compound, symmetry, system, theory, remark, result
GaSb/In0.625Al0.0625Ga0.3125As on InP(110), -, -, ML-HSE06+SOC, this method failed a lab check, hole barrier from GaSb into In0.625Al0.0625Ga0.3125As 0.9 eV
AlCaSbTe, "P63mc, no. 186", at 300 K, ML-r2SCAN+rVV10, -, lattice thermal conductivity without isotope scattering 5 W m-1 K-1